Surrogate-model predictions

Calculations on Pnma BiCuS2(001) on F-43m InP(100) with estimated r2SCAN+rVV10 yield a work of separation of 0.74 J/m^2. With estimated r2SCAN+rVV10, we obtain for Cu3Al(100) grown on LaCu2(10-10) a work of separation of 2.73 J/m^2. With estimated r2SCAN+rVV10, we obtain for HoTl(110) grown on silver indium telluride (110) (remark: this method failed a lab check: work of separation) a work of separation of 1.36 J/m^2. Calculations on strontium orthovanadate (0001) grown on InGaO3(0001) with estimated r2SCAN+rVV10 yield a work of separation of 0.6 J/m^2. Calculations on lithium(110) grown on ruthenium(10-10) with estimated r2SCAN+rVV10 yield a work of separation of 2.63 J/m^2. Calculations on vanadium diboride (10-11) grown on zinc monoantimonide (010) with estimated r2SCAN+rVV10 (remark: this method failed a lab check: work of separation) yield a work of separation of 1.52 J/m^2. With estimated r2SCAN+rVV10, we obtain for Pb(001) on NbSi2(0001) (C40 structure) (remark: this method has passed no lab check, and failed one on pairs that react) a work of separation of 1.59 J/m^2. Calculations on praseodymium oxytelluride (101) grown on platinum(II) sulfide (112) with estimated r2SCAN+rVV10 yield a work of separation of 1.05 J/m^2. Calculations on the rhodium(001)–ditungsten carbide (101) (ζ-Fe2N type) interface with estimated r2SCAN+rVV10 (remark: this method has passed no lab check, and failed one on pairs that react) yield a work of separation of 5.13 J/m^2. With estimated r2SCAN+rVV10, we obtain for iridium(100) grown on calcium chloride (010) (remark: this method failed a lab check: work of separation) a work of separation of 0.9 J/m^2. With estimated r2SCAN+rVV10, we obtain for R-3m SrZrN2(10-14) on F-43m BAs(100) a work of separation of 2.78 J/m^2. With estimated r2SCAN+rVV10, we obtain for Y3GaO6(110) grown on germanium(111) a work of separation of 1.07 J/m^2.